Estimated by a model fitted to DFT

Compound, Theory, Remark, Result
TlBiS2(10-14) [R-3m] deposited on LiI(100) [Fm-3m], ML-predicted r2SCAN+rVV10, -, interface separation energy 0.54 J/m2
PdCoO2(0001) [R-3m] deposited on FeAl3Si2(110) [Pbcn], ML-predicted r2SCAN+rVV10, -, interface separation energy 5.13 J/m2
Cu3VS4(100) [P-43m] deposited on ZnGa2Se4(001) [I-4], ML-predicted r2SCAN+rVV10, -, interface separation energy 1.27 J/m2
CdTe(110) [F-43m] deposited on AlTaO4(010) [Pbcn], ML-predicted r2SCAN+rVV10, -, interface separation energy 0.48 J/m2
Pm-3m YbHg(110) on R-3m Ge4As2Te7(0001), ML-predicted r2SCAN+rVV10, this method failed a lab check: work of separation, interface separation energy 1.32 J/m2
V8N(100) [P42/mnm] deposited on ZnGa2O4(110) [Fd-3m], ML-predicted r2SCAN+rVV10, this method failed a lab check: work of separation, interface separation energy 3.43 J/m2
BaAg5(0001) [P6/mmm] deposited on ZnCl2(110) [Pna21], ML-predicted r2SCAN+rVV10, this method failed a lab check: work of separation, interface separation energy 1.07 J/m2
TiO(20-1) [C2/m] deposited on GeTe(100) [Fm-3m], ML-predicted r2SCAN+rVV10, this method failed a lab check: work of separation, interface separation energy 1.7 J/m2
NbSi2(10-10) [P6222] deposited on Ru7B3(11-20) [P63mc], ML-predicted r2SCAN+rVV10, -, interface separation energy 4.9 J/m2
Ce(111) on top of Ta-terminated TaN(0001) (tungsten carbide type), ML-predicted r2SCAN+rVV10, "this method has passed no lab check, and failed one on pairs that react", work of interfacial separation per unit area 3.64 J/m2
P-6m2 LiPd(0001) on P-3m1 MgBr2(0001), ML-predicted r2SCAN+rVV10, this method failed a lab check: work of separation, interface separation energy 0.37 J/m2
BaMoO3(111) [Pm-3m] deposited on KAgO(101) [I4/mmm], ML-predicted r2SCAN+rVV10, this method failed a lab check: work of separation, interface separation energy 1.49 J/m2
KSmS2(10-14) [R-3m] deposited on CaH2(001) [Pnma], ML-predicted r2SCAN+rVV10, -, interface separation energy 0.55 J/m2
Cr2AlC(0001) [P63/mmc] deposited on Be(10-10) [P63/mmc], ML-predicted r2SCAN+rVV10, -, interface separation energy 4.91 J/m2
P-3m1 NiTe2(0001) on Fm-3m YN(100), ML-predicted r2SCAN+rVV10, this method failed a lab check: work of separation, interface separation energy 0.79 J/m2
Cr5B3(112) [I4/mcm] deposited on Mo2GaC(0001) [P63/mmc], ML-predicted r2SCAN+rVV10, -, interface separation energy 5.59 J/m2
La4Ti3O12(0001) [R-3] deposited on PtF4(010) [Fdd2], ML-predicted r2SCAN+rVV10, -, interface separation energy 1.39 J/m2
WTe2(001) [Pmn21] deposited on Li2S(111) [Fm-3m], ML-predicted r2SCAN+rVV10, this method failed a lab check: work of separation, interface separation energy 0.28 J/m2
TaB2(10-11) [P6/mmm] deposited on CdSe(111)A [F-43m], ML-predicted r2SCAN+rVV10, this method failed a lab check: work of separation, interface separation energy 0.92 J/m2
BaMgF4(010) [Cmc21] deposited on SmSI(0001) [R-3m], ML-predicted r2SCAN+rVV10, -, interface separation energy 0.24 J/m2
V2AlC(0001) [P63/mmc] deposited on V3Sn(100) [Pm-3n], ML-predicted r2SCAN+rVV10, -, interface separation energy 4.61 J/m2
Nb2AlC(10-10) [P63/mmc] deposited on Sm(0001) [P63/mmc], ML-predicted r2SCAN+rVV10, -, interface separation energy 2.59 J/m2
Pm-3m ScAl3(100) on I4/mcm Hf2Si(001), ML-predicted r2SCAN+rVV10, -, interface separation energy 3.94 J/m2
Fm-3m Pd(100) on Fm-3m LaH2(111), ML-predicted r2SCAN+rVV10, -, interface separation energy 3.48 J/m2
Ir3Ge7(110) [Im-3m] deposited on Rb2Te(110) [Fm-3m], ML-predicted r2SCAN+rVV10, this method failed a lab check: work of separation, interface separation energy 0.78 J/m2
P212121 As2O5(100) on Fm-3m SrS(100), ML-predicted r2SCAN+rVV10, -, interface separation energy 1.44 J/m2
InBi(102) [P4/nmm] deposited on HgIn(01-12) [R-3m], ML-predicted r2SCAN+rVV10, -, interface separation energy 0.73 J/m2
Pt(110) [Fm-3m] deposited on YB2(11-20) [P6/mmm], ML-predicted r2SCAN+rVV10, -, interface separation energy 5.31 J/m2
Pt2Te3(0001) [R-3m] deposited on K2PtCl4(100) [P4/mmm], ML-predicted r2SCAN+rVV10, this method failed a lab check: work of separation, interface separation energy 0.17 J/m2
NbIr(100) [P4/mmm] deposited on KDyS2(10-14) [R-3m], ML-predicted r2SCAN+rVV10, this method failed a lab check: work of separation, interface separation energy 1.84 J/m2
Ba(110) on top of andalusite-structured Al2SiO5(001), ML-predicted r2SCAN+rVV10, this method failed a lab check: a work of adhesion's change between two substrates, work of interfacial separation per unit area 1.43 J/m2
Pm-3m ErMg(100) on I-42d ZnCN2(110), ML-predicted r2SCAN+rVV10, this method failed a lab check: work of separation, interface separation energy 1.95 J/m2